crystal & theory & remark & estimated Tauc optical gap [eV] \\
\hline
amorphous Hf62Al20Ir18 oxide & ML-r2SCAN with HSE06's shift & a learned potential made the glass; this method failed a lab check & 4.26 \\
Bi$_{2}$O$_{3}$-ZrO$_{2}$-La$_{2}$O$_{3}$-Ta$_{2}$O$_{5}$ glass (35.8 mol% Bi$_{2}$O$_{3}$, 14.6 mol% La$_{2}$O$_{3}$ and 12.2 mol% Ta$_{2}$O$_{5}$, balance ZrO$_{2}$) & ML-r2SCAN with HSE06's shift & a learned potential made the glass; this method failed a lab check & 3.65 \\